Surrogate-model predictions

{"formula": "MgO", "sg": "Fm-3m", "case": "Y on Mg's site next to interstitial F", "xc": "surrogate HSE06", "remark": "shallow levels aren't counted", "+1/0 charge-state transition energy above the VBM [eV]": 0.63}
{"formula": "wurtzite GaN", "case": "Se_N-Be_i complex", "xc": "ML-predicted HSE06", "remark": "shallow levels aren't counted", "ε(+3/+1) − E_V [eV]": 2.83}
{"formula": "wurtzite ZnO", "case": "Ni on Zn's site next to interstitial Zn", "xc": "surrogate HSE06", "binding energy with pair and constituents neutral [eV]": 0.66}
{"formula": "4H-SiC", "case": "nearest-neighbour pair of B on the C sublattice and F at an interstitial site", "xc": "surrogate HSE06", "remark": "shallow levels aren't counted", "0/-2 charge-state transition energy above the VBM [eV]": 2.07}
{"formula": "ZnSe", "sg": "F-43m", "case": "Ta atom at an interstitial site [+3], zinc-blende", "xc": "ML-predicted HSE06", "migration energy [eV]": 1.5}
{"formula": "monoclinic Ga2O3", "case": "Cl interstitial next to a N_i interstitial", "xc": "ML-HSE06", "remark": "shallow levels aren't counted", "transition level below conduction band (+1/0) [eV]": 2.03}
{"formula": "SiGe, ordered as zinc blende (the real alloy is random)", "case": "In atom occupying a Ge site next to interstitial Co", "xc": "estimated HSE06", "binding energy (positive if they attract) (In_Ge(-1) + Co_i(+1) → In_Ge–Co_i(0)) [eV]": 0.48}
{"formula": "monoclinic ZrO2", "case": "W-on-Zr substitution and a single H interstitial side by side", "xc": "surrogate HSE06", "binding energy of the -2 complex [eV]": 0.04}
{"formula": "HfO2", "sg": "Pca21", "case": "strontium atom occupying a hafnium site next to an extra, interstitial copper atom", "xc": "ML-HSE06", "remark": "shallow levels aren't counted", "ε(-1/-3) − E_V [eV]": 5.14}
{"formula": "Hf0.5Zr0.5O2 in hafnia's polar orthorhombic form, with Hf and Zr in alternate (001) planes", "case": "Lu on Zr's site next to Mg on Zr's site", "xc": "surrogate HSE06", "complex binding energy, Lu_Zr(-1) + Mg_Zr(+1) → Lu_Zr–Mg_Zr(0) [eV]": 0.91}
{"formula": "litharge-type SnO", "case": "interstitial Cu atom in charge state +2", "xc": "surrogate r2SCAN", "hopping barrier for long-range diffusion [eV]": 0.68}
{"formula": "Cu2O", "sg": "Pn-3m", "case": "interstitial Li next to interstitial N", "xc": "ML-estimated HSE06", "energy released by the reaction Li_i(+1) + N_i(0) → Li_i–N_i(+1) [eV]": 0.51}
{"formula": "cubic Y2O3", "sg": "Ia-3", "case": "complex of hafnium in place of one yttrium atom and lanthanum on the yttrium site", "xc": "ML-HSE06", "binding energy of the pair in charge state +2 [eV]": -0.07}
{"formula": "alpha-quartz SiO2", "sg": "P3221", "case": "Be_Si substitution next to Br substituting for O", "xc": "ML-estimated HSE06", "remark": "shallow levels aren't counted", "energy of the 0/-1 transition above the valence band top [eV]": 2.2}
{"formula": "zinc-blende GaAs", "sg": "F-43m", "case": "Ca_Ga-Si_As pair", "xc": "ML-estimated HSE06", "binding energy for E_F pinned at the conduction band's bottom [eV]": -0.67}
{"formula": "SnO2", "case": "+3 state of I on interstitial sites, rutile", "xc": "surrogate r2SCAN", "migration enthalpy [eV]": 1.24}
{"formula": "diamond-cubic Ge", "sg": "Fd-3m", "case": "complex of S at a Ge site and Te in place of one Ge atom", "xc": "surrogate HSE06", "remark": "shallow levels aren't counted", "+2/0 level relative to the VBM [eV]": 0.65}
{"formula": "TiO2", "sg": "P42/mnm", "case": "Fe hopping via vacancies, rutile, on Ti's site, paired with a vacancy of Ti, charge -3", "xc": "ML-estimated HSE06", "rate-limiting migration barrier [eV]": 1.89}
{"formula": "fluorite CaF2", "case": "nearest-neighbour pair of Ga substituting for F and the Hf_Ca substitutional defect", "xc": "ML-estimated HSE06", "binding energy in the neutral charge state [eV]": 4.24}
{"formula": "rhombohedral perovskite LaAlO3", "case": "Hf on the La sublattice paired with B at a site normally held by La at nearest-neighbour distance", "xc": "ML-estimated HSE06", "neutral-state association energy [eV]": 0.7}
{"formula": "sphalerite ZnTe", "case": "Na at a site normally held by Zn and Na substituting for Zn side by side", "xc": "ML-HSE06", "binding energy evaluated at the conduction band's bottom [eV]": -0.32}
{"formula": "bixbyite Sc2O3", "case": "single Si atom replacing Sc in the first coordination shell of interstitial Cu", "xc": "estimated HSE06", "remark": "shallow levels aren't counted", "energy of the 0/-2 transition above the valence band top [eV]": 5.31}
{"formula": "cubic In2O3", "case": "N on O's site next to interstitial Na", "xc": "surrogate HSE06", "remark": "shallow levels aren't counted", "E(+2/+1) − E_VBM [eV]": 1.3}
{"formula": "InGaZnO4", "case": "interstitial S atoms with charge -2, ordered crystalline", "xc": "estimated r2SCAN", "diffusion barrier [eV]": 1.18}